Output of a DFT surrogate (not simulated directly):

Q: What does ML-r2SCAN+rVV10 with HSE06 band edges give for orthorhombic Ag$_3$Sn(100) deposited on monoclinic barium bismuthate (10$\bar{1}$) (remark: this method failed a lab check)?
A: The Schottky barrier to the conduction band is -0.08 eV.

Q: What does ML-r2SCAN+rVV10 give for amorphous SiAlBO$_x$ (Si:Al:B = 50:38:12) (remark: a learned potential made the glass)?
A: The formation energy is -2.97 eV per atom.

Q: What does ML-r2SCAN with HSE06 band edges give for a film of YNi$_5$ on AlGaN$_2$(0001) (remark: this method failed a lab check)?
A: The Schottky barrier to the conduction band is 2.03 eV.

Task: estimate the ML-HSE06 + SOC result for the interface of Cd$_{0.6875}$Zn$_{0.3125}$Te with Mg$_{0.875}$Cd$_{0.125}$Te on CdTe(110) (remark: this method failed a lab check).
Answer: conduction band offset (Cd$_{0.125}$Mg$_{0.875}$Te relative to Zn$_{0.3125}$Cd$_{0.6875}$Te) 0.77 eV

Task: estimate the ML-DFT-r2SCAN result for a (110)-oriented B1 Ni6 Sr2 surface [Fm$\bar{3}$m].
Answer: E$_{vac}$ − E$_F$ 3.13 eV

Q: What does ML-DFT-r2SCAN give for Ca2 La1 O3 Sb1 Te3 [Pc]?
A: The effective mass of holes is 0.59 m₀.

Task: estimate the ML-r2SCAN+rVV10 with HSE06 band edges result for a Zn-for-In substitution (ZnIn) in In1 S6 Tb3 [Pnnm] (under the most favorable growth conditions for the defect) (remark: further charges may be stable).
Answer: formation energy with the Fermi level at midgap 0.69 eV

Task: estimate the ML-r2SCAN+rVV10 result for Ac1 Sc2 Te6 Tl3 [C2/m].
Answer: r2SCAN-BTE orientationally averaged lattice thermal conductivity at 300 K in the isotopically pure limit 0.77 W/m-K

Q: What does ML-DFT-r2SCAN give for In1 La2 Mn1 S5 [Cmc2$_1$]?
A: The predicted VBM–CBM gap is 0.00 eV.

Task: estimate the ML-DFT-HSE06 result for a Te-for-As substitution (TeAs) in Ag1 As1 O5 Sn1 [C2/c] (remark: further charges may be stable).
Answer: (1+/0) donor level above the valence band 2.03 eV

Q: What does ML-r2SCAN+rVV10 with HSE06 band edges give for Fm-3m Rh(111) on R3m RbIO3(11-20) (remark: this method failed a lab check)?
A: The Schottky barrier to the conduction band is 1.08 eV.

Task: estimate the ML-r2SCAN+U result for Cd4 Mn1 O8 Ru1 [P4/mmm].
Answer: ΔH$_f$ -1.37 eV per atom